## Ag3Na4K2H9 (No. 42), temperature: 300
ML-r2SCAN meta-GGA results
mean κ_lat at 300 K with no phonon–isotope scattering (r2SCAN phonon BTE): 1.1 W/m·K

## Ge (No. 227), substitutional Al atom (AlGe), in the growth that favours it most
ML-r2SCAN with HSE06 band edges results
remark: further charges may be stable
defect formation energy at mid-gap: 0.1 eV